amorphous Al₀.₆Zr₀.₄N₁.₁₃/Si was studied in ML-r²SCAN with hybrid band edges (remark: a learned potential made the glass; this method failed a lab check), where its conduction band offset of Al₀.₆Zr₀.₄N₁.₁₃ with respect to Si equals 0.51 eV.
In0.375Al0.5Ga0.125P/ZnSe on GaAs(001) was studied in ML-HSE06+SOC (remark: this method failed a lab check), where its valence band offset of In₀.₃₇₅Al₀.₅Ga₀.₁₂₅P with respect to ZnSe equals 0.21 eV.
Within ML-HSE06+SOC, the In₀.₂₅Ga₀.₇₅As₀.₆₈₇₅Sb₀.₃₁₂₅/InSb heterojunction grown on GaSb(001) (remark: this method failed a lab check) is found to have a valence band offset of In₀.₂₅Ga₀.₇₅As₀.₆₈₇₅Sb₀.₃₁₂₅ with respect to InSb of -0.47 eV.
Within ML-r²SCAN+rVV10, CuC₈H₁₆S₄Br in I4, #79 is found to have a shear modulus of 7.1 GPa.
RbAlF₃·2H₂O in P-1, #2 was studied in ML-HSE06, where its predicted E_gap equals 7.75 eV.
amorphous AlTaOxNy (Al:Ta = 69:31, O:N = 54:46) was studied in ML-r²SCAN+rVV10 (remark: a learned potential made the glass), where its formation energy per atom equals -2.27 eV atom⁻¹.
Within ML-r2SCAN, amorphous HfO₂ with a crystalline W₃MoN₄ metal gate (remark: a learned potential made the glass) is found to have a work of separation W_sep without relaxation of 1.74 J/m2.
Within ML-HSE06, C on N's site in CaSiN2 in Pbca (remark: further charges may be stable) is found to have a charge-state transition level (+1/0) referenced to the VBM of 0.92 eV.
Within ML-r²SCANh, Pr2Bi4O9 in Aea2 is found to have a static dielectric constant ε0 of 33.6.
Within ML-r2SCAN, a film of YIr on InAlAs₂(001) is found to have a γ_int of -0.26 J/m2.
Fe on Ta's site in TaVO5 in P21/c (in the growth that favours it most) was studied in ML-r²SCAN with HSE06 band edges (remark: further charges may be stable), where its defect formation energy E^f for a mid-gap Fermi level equals 2.13 eV.
Within ML-r2SCAN, Ga₂Sn₃B₄S₈O₄ in Imma, #74 (remark: without LO-TO splitting) is found to have a highest-frequency Γ mode without LO–TO splitting of 1483 cm-1.
Within ML-r2SCAN, Hf2MgO5 in Pca21 is found to have a ΔEf of -3.56 eV atom⁻¹.
tetragonal CdGeAs₂(100) covered by tetragonal AuBr(001) was studied in ML-r²SCAN+rVV10 (remark: this method failed a lab check), where its work of separation W_sep equals 0.23 J/m2.
HgNF6 in R-3 was studied in ML-r2SCAN, where its optical dielectric constant calculated with r2SCAN equals 2.98.
Within ML-r2SCAN, Ac₂PSe(10-14) in R-3m, #166 is found to have a work function Φ of 2.25 eV.
Ru₇FeC₁₆(122) in Pmm2, #25 was studied in ML-r2SCAN, where its surface energy γ equals 2.31 J/m2.
Within ML-r²SCAN+rVV10, quasi-harmonic to first order, HfCo₂ in Pnnm, #58 is found to have a direction-averaged linear expansion coefficient αL(300 K) computed with the r2SCAN functional of 8.7 ppm/K.
In4CoGePd8 in C2/m was studied in ML-r2SCAN, where its plasma energy equals 3.78 eV.
MgCuSb₂(101) in P4/nmm, #129 was studied in ML-r²SCAN+rVV10, where its work function Φ equals 4.67 eV.
Within ML-r²SCAN+rVV10, amorphous Al₀.₈₁Ba₀.₁₉O₁.₄₀₅ (remark: a learned potential made the glass) is found to have a density of 3.61 g/cm³.
Within ML-HSEsol, CsNa₂As in Pmmn, #59 is found to have a static dielectric constant ε0 of 12.5.
Within ML-r²SCAN+rVV10 with HSE06 band edges, Pnnm PtO2(100) on R-3 MnTiO3(01-12) is found to have a valence band offset of PtO₂ with respect to MnTiO₃ of 0.36 eV.
In0.5Ga0.5As/Al0.875Ga0.125As0.75Sb0.25 on AlAs(001) was studied in ML-HSE06+SOC (remark: this method failed a lab check), where its conduction band offset of Al₀.₈₇₅Ga₀.₁₂₅As₀.₇₅Sb₀.₂₅ with respect to In₀.₅Ga₀.₅As equals 0.50 eV.
Within ML-r2SCAN, CrBPAu in R-3, #148 is found to have a shear modulus of 51 GPa.
Within ML-r²SCAN+rVV10, amorphous AlZrGeOxNy (Al:Zr:Ge = 73:20:7, O:N = 94:6) (remark: a learned potential made the glass) is found to have a formation energy per atom of -3.07 eV atom⁻¹.
Within ML-r2SCAN, Ca₂MgIr₃Ge₄ in P-4m2, #115 is found to have a plasma energy of 4.21 eV.
Cs₃Fr₃HgF₈ in R-3m, #166 was studied in ML-r2SCAN, where its conduction-band effective mass equals 0.68 m0.
CaPt₄P₆ in R-3, #148 (at 300 K) was studied in ML-r2SCAN, where its monoisotopic lattice thermal conductivity equals 12.6 W/m-K.
monolayer PtSe2 on PdBi2 was studied in ML-r²SCAN+rVV10 with HSE06 band edges (remark: this method failed a lab check), where its n-type SBH equals 0.56 eV.
The (100) surface of MnTe2 in Pa-3 was studied in an ML model of the study of adsorption in HSE06 (starting from r²SCAN's structures), where its adsorption energy E_ads of H₂O calculated with the HSE06 hybrid functional equals -0.39 eV.
Within ML-r2SCAN, amorphous Zr₀.₄₂Hf₀.₃₉B₀.₁₉O₁.₉₀₅ (remark: a learned potential made the glass) is found to have an εs of 18.4.